{"compound": "tetragonal Ca2Au5Si", "space_group": "I4mm, no. 107", "method": "ML-r2SCAN meta-GGA", "plasma energy [eV]": 4.39}
{"compound": "rhombohedral Cu2Zn7", "space_group": "R-3m, no. 166", "method": "ML-r2SCAN meta-GGA", "plasma energy [eV]": 7.81}